Estimated by a model fitted to DFT

compound	system	functional	kinetic barrier to long-range diffusion [eV]
zinc-blende CdTe	Sr atom at an interstitial site, q = +2	ML-estimated HSE06	1.1